# A fitted model's guesses (not calculations)

Sr5Si8O21 [C2/c], neutral Si vacancy, Si-rich by ML-r²SCAN → defect formation energy 12.24 eV
interface of β-Al$_{1.25}$In$_{0.5}$Ga$_{0.25}$O$_{3}$ with β-(In$_{x}$Ga$_{1-x}$)$_{2}$O$_{3}$ (x = 0.125) grown on β-Ga$_{2}$O$_{3}$(010) by an ML model of a dielectric-dependent hybrid + SOC (remark: this method failed a lab check) → electron barrier from the first layer into the second -0.63 eV
YEr$_{3}$Al$_{2}$O$_{9}$ [No. 186] by ML-r2SCANh → static permittivity 12.2
amorphous SiO$_{2}$/HfO$_{2}$ stack with an oxide layer whose cations are 75% barium and 25% lead by ML-r²SCAN (remark: a learned potential made the glass; this method failed a lab check; the HfO2 is largely crystalline) → threshold shift -1.317 V
Ba4HfO6 [R-3c] by ML-HSE06 → electronic permittivity 3.83
MgH$_{2}$P$_{4}$O$_{12}$ [No. 14], 300 K by ML-r²SCAN → isotopically pure lattice thermal conductivity 2.26 W/(m K)
cubic PbF$_{2}$(111)/trigonal SrMg$_{2}$Bi$_{2}$(0001) interface by ML-r2SCAN+rVV10 with HSE06 band edges → valence offset (film less substrate) -4.41 eV
Pt3Sn(111) on CaWO4(001) (scheelite structure) by ML-r2SCAN+rVV10 with HSE06 band edges → electron barrier 1.61 eV
GaAs0.75Sb0.25/Al0.875Ga0.125Sb0.8125P0.1875 on Ge(110) by ML-HSE06 + SOC (remark: this method failed a lab check) → hole barrier from the first layer into the second -0.12 eV
FeAsS [P21/c] by ML-r²SCAN → electronic permittivity 20.7
CsSeS$_{3}$ [No. 1], (010) face, from the bulk band edges by ML-r2SCAN+rVV10 → ionization potential 4.77 eV
single-layer h-BN in contact with IrTe$_{2}$ by ML-r2SCAN+rVV10 → unrelaxed work of separation 0.25 J/m²